Estimates for ideal, clean interfaces

We ran ML-predicted r2SCAN+rVV10 on P-3m1 NiTe2(0001) on P63/mmc CrSb(10-10) and found that its work of separation (WoS) is 0.68 J/m².

When P-6m2 MoP(0001) on Fm-3m CeO2(110) is calculated with ML-predicted r2SCAN+rVV10 (remark: this method failed a lab check: work of separation), the work of separation (WoS) is 2.39 J/m².